Estimates for ideal, clean interfaces

hexagonal Mg (10-11) covered by orthorhombic HfSi (210) was studied in estimated r²SCAN+rVV10, where its work of separation (WoS) equals 1.7 J/m².

hcp Os (0001) covered by AuCu3-type TmIn3 (111) was studied in estimated r²SCAN+rVV10, where its work of separation (WoS) equals 3.4 J/m².

Within estimated r²SCAN+rVV10, rhombohedral GeSb2Te4 (0001) covered by orthorhombic Au2O3 (100) is found to have a work of separation (WoS) of 1 J/m².

Within estimated r²SCAN+rVV10, cubic ScN (100) covered by cubic AuZn (110) (remark: this method failed a lab check: work of separation) is found to have a work of separation (WoS) of 1.2 J/m².

Within estimated r²SCAN+rVV10, orthorhombic Rb2S3 (110) covered by hexagonal Sr (0001) (remark: this method failed a lab check: work of separation) is found to have a work of separation (WoS) of 1.9 J/m².

orthorhombic HfSi2 (010) covered by cementite-type Cr3C (011) was studied in estimated r²SCAN+rVV10, where its work of separation (WoS) equals 4.3 J/m².

P21/c Pd7Se2(10-1) on Pnnm CrB4(101) was studied in estimated r²SCAN+rVV10, where its work of separation (WoS) equals 3.1 J/m².

orthorhombic SrCaGe (001) covered by tetragonal Sr2Nb5O9 (001) was studied in estimated r²SCAN+rVV10 (remark: this method failed a lab check: work of separation), where its work of separation (WoS) equals 1.5 J/m².

Within estimated r²SCAN+rVV10, β′-TaRu (110) covered by WC-type MoP (10-11) is found to have a work of separation (WoS) of 4.7 J/m².

Within estimated r²SCAN+rVV10, cubic RuAl (100) covered by C15 MgCu2 (100) is found to have a work of separation (WoS) of 4 J/m².

hexagonal NbAu2 (11-20) covered by monoclinic Nb6C5 (021) was studied in estimated r²SCAN+rVV10, where its work of separation (WoS) equals 3.2 J/m².

Within estimated r²SCAN+rVV10, cubic SrTl (110) covered by tetragonal W5Si3 (110) is found to have a work of separation (WoS) of 2.1 J/m².

Cu (001) on top of Mo-ended Mo3Si (110) (A15 structure) was studied in estimated r²SCAN+rVV10 (remark: this method has passed no lab check, and failed one on pairs that react), where its interfacial cleavage energy equals 3.9 J/m².

Within estimated r²SCAN+rVV10, I41md NbP(001) on Pm-3m SrTl(100) is found to have a work of separation (WoS) of 2.6 J/m².

Within estimated r²SCAN+rVV10, P-4m2 HgCdTe2(001) [zincblende (100)] on Fm-3m PbS(100) is found to have a work of separation (WoS) of 0.3 J/m².

Within estimated r²SCAN+rVV10, rhombohedral Cs2O (0001) covered by cubic YPd3 (111) (remark: this method failed a lab check: work of separation) is found to have a work of separation (WoS) of 0.6 J/m².